Machine-learning estimates, not calculations

We ran ML-estimated r2SCAN+rVV10 on Fm-3m Ir(110) on Pnnm OsSb2(101) (remark: this method failed a lab check: work of separation) and found that its work of separation is 3.41 J/m².
We ran ML-estimated r2SCAN+rVV10 on Fm-3m ScSb(100) on Fm-3m LuN(100) (remark: this method failed a lab check: work of separation) and found that its work of separation is 0.9 J/m².
When SrO (100) (Fm-3m) with a ThSe (100) (Fm-3m) overlayer is calculated with ML-estimated r2SCAN+rVV10 (remark: this method failed a lab check: work of separation), the work of separation is 0.5 J/m².
When Te (10-10) (P3121) with a ZnRh2O4 (100) (Fd-3m) overlayer is calculated with ML-estimated r2SCAN+rVV10, the work of separation is 1.45 J/m².
We ran ML-estimated r2SCAN+rVV10 on NbGe2 (10-10) (P6222) with a SrMg (110) (Pm-3m) overlayer and found that its work of separation is 1.97 J/m².
When CuMnAs (100) (P4/nmm) with a CoPt (001) (P4/mmm) overlayer is calculated with ML-estimated r2SCAN+rVV10, the work of separation is 3.74 J/m².
When TiN(001) on Ti-ended Ti2SnC(0001) (211 MAX structure) is calculated with ML-estimated r2SCAN+rVV10 (remark: this method has passed no lab check, and failed one on pairs that react), the work of separation is 3.02 J/m².
When CaH2 (011) (Pnma) with an Yb (100) (Fm-3m) overlayer is calculated with ML-estimated r2SCAN+rVV10 (remark: this method failed a lab check: work of separation), the work of separation is 1.09 J/m².
We ran ML-estimated r2SCAN+rVV10 on Pm-3m CuAu3(111) on Fm-3m YH2(111) and found that its work of separation is 2.13 J/m².
When Cu (001) in contact with ruthenium diboride-structured RuB2 (210) is calculated with ML-estimated r2SCAN+rVV10 (remark: this method has passed no lab check, and failed one on pairs that react), the work of separation is 3.24 J/m².
When P6/mmm MgB2(10-10) on Pm-3m NdCd(100) is calculated with ML-estimated r2SCAN+rVV10, the work of separation is 3.63 J/m².
When MoGe2 (100) (Pnma) with a NiSb (0001) (P63/mmc) overlayer is calculated with ML-estimated r2SCAN+rVV10, the work of separation is 3.24 J/m².
We ran ML-estimated r2SCAN+rVV10 on Pt2Si3 (10-10) (P63/mmc) with a W (100) (Im-3m) overlayer and found that its work of separation is 4.52 J/m².
When CuSbS2 (001) (Pnma) with a Rb2PtS2 (011) (Immm) overlayer is calculated with ML-estimated r2SCAN+rVV10, the work of separation is 0.54 J/m².
When TaS3 (10-1) (P21/m) with a Ti4O5 (101) (I4/m) overlayer is calculated with ML-estimated r2SCAN+rVV10, the work of separation is 2.88 J/m².
We ran ML-estimated r2SCAN+rVV10 on MoB2 (01-12) (R-3m) with a NbN (100) (Fm-3m) overlayer and found that its work of separation is 2.95 J/m².
We ran ML-estimated r2SCAN+rVV10 on Al5C3N (0001) (P63/mmc) with a K2Te (110) (Fm-3m) overlayer and found that its work of separation is 0.38 J/m².
When ZnS (110) (F-43m) with a ZrPtGe (100) (Pnma) overlayer is calculated with ML-estimated r2SCAN+rVV10 (remark: this method failed a lab check: work of separation), the work of separation is 2.03 J/m².
We ran ML-estimated r2SCAN+rVV10 on KI (100) (Fm-3m) with a Mo2B (001) (I4/mcm) overlayer (remark: this method failed a lab check: work of separation) and found that its work of separation is 0.53 J/m².
When NaBr (110) (Fm-3m) with a SiC (110) (F-43m) overlayer is calculated with ML-estimated r2SCAN+rVV10, the work of separation is 0.85 J/m².
We ran ML-estimated r2SCAN+rVV10 on Fm-3m Co2MnSi(111) on Fd-3m Ge(111) (remark: this method failed a lab check: work of separation) and found that its work of separation is 3.56 J/m².
When Im-3m Li(100) on P4/mbm Ta3B2(111) is calculated with ML-estimated r2SCAN+rVV10, the work of separation is 2.42 J/m².
We ran ML-estimated r2SCAN+rVV10 on KLaTe2 (0001) (R-3m) with an InSb (111)A (F-43m) overlayer and found that its work of separation is 0.4 J/m².
When TlF (100) (Pbcm) with an YAg (110) (Pm-3m) overlayer is calculated with ML-estimated r2SCAN+rVV10 (remark: this method failed a lab check: work of separation), the work of separation is 0.79 J/m².
We ran ML-estimated r2SCAN+rVV10 on La (0001) (P63/mmc) with a MoP2 (111) (Cmc21) overlayer and found that its work of separation is 2.89 J/m².
We ran ML-estimated r2SCAN+rVV10 on Nb5Se4 (110) (I4/m) with a ZrTe2 (0001) (P-3m1) overlayer and found that its work of separation is 0.51 J/m².
When P4/mmm TiAl(110) on Pm-3n Cr3Si(100) is calculated with ML-estimated r2SCAN+rVV10, the work of separation is 3.77 J/m².
When Ba2CaWO6 (001) (I4/m) with a Mo2N (001) (I41/amd) overlayer is calculated with ML-estimated r2SCAN+rVV10 (remark: this method failed a lab check: work of separation), the work of separation is 2.84 J/m².
We ran ML-estimated r2SCAN+rVV10 on ThP (100) (Fm-3m) with a TbMg (100) (Pm-3m) overlayer and found that its work of separation is 1.85 J/m².
We ran ML-estimated r2SCAN+rVV10 on P21/m HfTe3(001) on Im-3m Ta(100) and found that its work of separation is 2.59 J/m².
We ran ML-estimated r2SCAN+rVV10 on Pa-3 CuS2(100) on Pnma SrRuO3(010) and found that its work of separation is 1.59 J/m².
We ran ML-estimated r2SCAN+rVV10 on CuPd(110) on KBr(110) (rock salt structure) (remark: this method failed a lab check: a work of adhesion's change between two substrates) and found that its work of separation is 0.64 J/m².